Machine-learning estimates, not calculations

Compound  Method  Remark  Result
YCu5(10-10)/TiRe(100)  surrogate r2SCAN+rVV10  -  work of separation (WoS) 4 J/m^2
osmium(10-11)/tin niobate (100)  surrogate r2SCAN+rVV10  this method failed a lab check: work of separation  work of separation (WoS) 1.5 J/m^2
nickel monosilicide (001)/ThIr5(11-21)  surrogate r2SCAN+rVV10  -  work of separation (WoS) 4.6 J/m^2
lead sulfide (100)/strontium chloride (110)  surrogate r2SCAN+rVV10  -  work of separation (WoS) 0.4 J/m^2
antimony(0001)/titanium dioxide (110) (brookite structure) interface  surrogate r2SCAN+rVV10  this method failed a lab check: a work of adhesion's change between two substrates  interfacial cleavage energy 0.3 J/m^2
terbium monotelluride (100)/vanadium phosphide (10-10)  surrogate r2SCAN+rVV10  -  work of separation (WoS) 1.3 J/m^2
Zr3AlN(021)/CaAg(010)  surrogate r2SCAN+rVV10  -  work of separation (WoS) 1.8 J/m^2
P-421m BaSe3(101) on R-3m TlBiS2(0001)  surrogate r2SCAN+rVV10  -  work of separation (WoS) 0.4 J/m^2
MnGa(001)/nickel monoboride (010)  surrogate r2SCAN+rVV10  -  work of separation (WoS) 3.5 J/m^2
gold(100)/BaAg5(0001)  surrogate r2SCAN+rVV10  -  work of separation (WoS) 2.4 J/m^2
Cmcm ScGe2(010) on P-3m1 AgScSe2(10-12)  surrogate r2SCAN+rVV10  this method failed a lab check: work of separation  work of separation (WoS) 1.5 J/m^2
tungsten mononitride (10-10)/magnesium phosphide (110)  surrogate r2SCAN+rVV10  this method failed a lab check: work of separation  work of separation (WoS) 1.1 J/m^2
P42/mbc PdSe(001) on P2/c GdTaO4(001)  surrogate r2SCAN+rVV10  -  work of separation (WoS) 0.5 J/m^2
thorium(111)/sodium arsenide (0001)  surrogate r2SCAN+rVV10  this method failed a lab check: work of separation  work of separation (WoS) 0.6 J/m^2
potassium fluoride (100)/indium phosphate (011)  surrogate r2SCAN+rVV10  -  work of separation (WoS) 0.5 J/m^2
LiPd(0001)/dizirconium silicide (001)  surrogate r2SCAN+rVV10  -  work of separation (WoS) 3.9 J/m^2